# Approximate values from a learned model for real and hypothetical materials (not simulated directly)

ML-r²SCAN+rVV10 predicts that In2F7 [P21/m] has a splitting of the top two valence bands of 0.001 eV. ML-r²SCAN+rVV10 predicts that Bi4FeTe7 [P-3m1] has a splitting of the top two valence bands of 0.069 eV.